Formula, Space group, Method, E_f [eV per atom]
tetragonal Ag2WB, P4_2/nbc, ML-r²SCAN, 0.06
monoclinic PtVO4, C2/c, ML-r2SCANh, -1.62